formula & symmetry & system & functional & remark & result \\
\hline
GaAgTeS & Cc & - & ML-r2SCAN+rVV10 and r2SCAN & - & highest transverse thin-film piezoelectric coefficient e$_{31}$,f 0.303 C/m² \\
AlW$_{3}$ & Pm$\bar{3}$n & - & ML-DFT (r2SCAN) & - & average speed of sound 3.49 km s⁻¹ \\
Ni$_{2}$CdP$_{2}$ & I4/mmm & - & ML-DFT (r2SCAN) & - & reflectance dip wavelength 522 nm \\
Be$_{2}$YB$_{13}$ & C2/m & - & ML-DFT (r2SCAN) & - & inverse volume compressibility 197 GPa \\
Zn4Pd2Pt13W & I222 & - & ML-DFT (r2SCAN) & - & interband imaginary permittivity ε″ at 3 eV 14.7 \\
(01$\bar{1}$2)-oriented InGaO$_{3}$ surface & R$\bar{3}$ & - & ML-DFT (r2SCAN) & - & directionally averaged tensile surface stress 0.97 N/m \\
La$_{3}$GeC & P2$_{1}$2$_{1}$2$_{1}$ & - & ML-DFT (r2SCAN) & - & v$_{F}$,rms 1.76 ×10⁵ m/s \\
Sr5Ca5Y6 & P1 & - & ML-DFT (r2SCAN) & - & energy of the lowest plasmon mode 8.3 eV \\
LiCuZrSe3 & P2/c & - & ML-r2SCAN+rVV10 & - & specific heat at constant volume at 298 K 0.356 J g⁻¹ K⁻¹ \\
Ga$_{16}$In$_{7}$AlAs$_{24}$ & Cc & - & ML-r2SCAN+rVV10 and r2SCAN & - & frequency of the strongest IR mode 291 cm^-1 \\
Zn(0001) on MoC(10−10) (tungsten carbide structure) & - & - & ML-r2SCAN+rVV10 & this method failed a lab check & work of adhesion (capped at twice the metal surface energy) 1.14 J/m² \\
PaRbCs$_{2}$O$_{4}$ & P2/m & silicon dopant on a protactinium site, in the growth regime where the defect forms most readily & ML-r2SCAN with HSE06 band edges & further charges may be stable & defect formation energy at the valence band maximum (q = +2) 1.48 eV \\